A fitted model's guesses for possibly hypothetical materials (not simulated directly)

When Ba5Ca2O9 (I4/mmm) is calculated with ML-HSEsol, the electronic permittivity is 3.6.
When Cu2BeGeS4 (I-42m) is calculated with ML-r2SCAN meta-GGA, the electronic permittivity by r2SCAN is 7.9.
When BaPbSr2Te4 (P-1) is calculated with ML-r2SCAN meta-GGA, the electronic permittivity is 6.9.
We ran ML-r2SCAN meta-GGA on pyrochlore Ce2Nd2O7 and found that its electronic permittivity is 5.1.
We ran ML-r2SCAN meta-GGA on AlLaOSe2 (Pca2_1) and found that its electronic permittivity is 5.8.
When Ge2P2Se6 (P2_1/c) is calculated with ML-r²SCAN and r²SCAN+rVV10, the electronic permittivity is 9.
We ran ML-HSE06 hybrid DFT on Dy2In4O9 (C2) and found that its electronic permittivity is 4.0.
We ran ML-r²SCANh on InTe3Tl (Cc) and found that its electronic permittivity is 10.
When Cd7Mg8S2Se14V (P-1) is calculated with ML-r²SCAN and r²SCAN+rVV10, the electronic permittivity is 5.4.
When LaYMo2N6 (Cm) is calculated with ML-r2SCAN meta-GGA, the electronic permittivity by r2SCAN is 8.
We ran ML-r2SCAN meta-GGA on CaBi2B4O10 (P21/c) and found that its electronic permittivity is 3.9.
When Ba3O8PTi2 (P-3m1) is calculated with ML-HSE06 hybrid DFT, the electronic permittivity is 3.9.
We ran ML-HSE06 hybrid DFT on Cr2S4Zn (Fd-3m) and found that its electronic permittivity is 7.4.
We ran ML-r2SCAN meta-GGA on Cd7Ga6S29Si2Y6 (P2_12_12) and found that its electronic permittivity is 5.9.
We ran ML-r²SCAN and r²SCAN+rVV10 on Zn16Te3S4O9 (Pmm2) and found that its electronic permittivity is 5.7.
We ran ML-HSE06 hybrid DFT on C6H4BO2Br (C2/c) and found that its electronic permittivity is 2.9.
We ran ML-r2SCAN meta-GGA on CoSe4Zn3 (Pmc2_1) and found that its electronic permittivity by r2SCAN is 6.8.
When NOV (I2_12_12_1) is calculated with ML-HSE06 hybrid DFT, the electronic permittivity is 7.9.
We ran ML-HSE06, on the structure from r²SCAN on MoSe2Te2W (P-1) and found that its electronic permittivity in HSE06 is 13.
When Bi2In4Mo2O18W (Cmc2_1) is calculated with ML-r2SCAN meta-GGA, the electronic permittivity is 4.9.
When TlBO3 (C2/c) is calculated with ML-HSE06 hybrid DFT, the electronic permittivity is 4.2.
We ran ML-r²SCAN and r²SCAN+rVV10 on AgBiCdTe3 (Cm) and found that its electronic permittivity is 13.
When AgCsCuTe4V (Pna2_1) is calculated with ML-r2SCAN meta-GGA, the electronic permittivity by r2SCAN is 9.
We ran ML-r2SCAN meta-GGA on Ce3O8Sn (Pmmm) and found that its electronic permittivity by r2SCAN is 6.3.
We ran ML-r²SCAN0 on B2Ba2O6Sr (C2/c) and found that its electronic permittivity is 2.8.
When Al35N33O3 (P3m1) is calculated with ML-r2SCAN meta-GGA, the electronic permittivity is 4.1.
When ErF6Rb3 (P2_1/c) is calculated with ML-r2SCAN meta-GGA, the electronic permittivity by r2SCAN is 2.0.
We ran ML-r2SCAN meta-GGA on Ag2CdGeTeS3 (Cm) and found that its electronic permittivity by r2SCAN is 7.7.
When TiAl2Cu3Ag3Se8 (I-42m) is calculated with ML-r2SCAN meta-GGA, the electronic permittivity is 8.
When AgLaNi2O4 (I-42m) is calculated with ML-r2SCAN meta-GGA, the electronic permittivity is 6.4.
We ran ML-HSE06 hybrid DFT on F10KRb2V2 (P2_1) and found that its electronic permittivity is 2.1.
We ran ML-r2SCAN meta-GGA on As2CdF12 (I-42d) and found that its electronic permittivity is 2.0.